Estimates, from a fitted model

ML-estimated energy gap [eV]
AgSb0.95Cs0.05P2Se6 is 1.7
AlAs0.1Sb0.9 is 1.6
orthorhombic Gd0.75Sm0.25CrO3 (Pnma) is 3.2
KNiI3 is 1.5
BrNdO3 is 4.4
BCl2CsS3Zn2 is 5.0
Rb2S2Zn is 4.0
Al0.05Eu0.95O is 1.1
trigonal Cs3Sb0.13Bi1.87Cl9 (P321) is 3.0
CuGe4O12Y2 is 3.5
cubic Cd0.8Cu0.2O (Fm-3m) is 2.0
GaOsTe is 0.72
orthorhombic AlV0.92P0.08O4 (Pbcn) is 3.0
Ag3As0.4Sb0.6S3 is 1.9
PbMo0.48W0.52O4 is 3.6
Ag2MnNiO4 is 1.2
Ga1.99Cr0.01O3 is 4.8
ILaO6Pb2 is 3.0
MnSe0.95Te0.05 is 2.9
BaCu2Sn0.57Ge0.43Se4 is 1.6
GaInSe4Zn is 2.2
CoSSrTe is 0.77
CdCs4I6 is 4.2
NaBaPO4 is 7.1
Ba2CuMoO6 is 2.0
PrNd2Pt6N11 is 0.75
Pd2Rb7SbSe11Te3 is 1.2
Pr2.4La1.6Se3O4 is 1.9
Gd0.04Zr0.96O2 is 5.5
Zn2.4Cd0.6P2 is 1.2
AgO8PtS2 is 2.7
tetragonal Ba5Fe4Gd8O21 (I4/m) is 2.2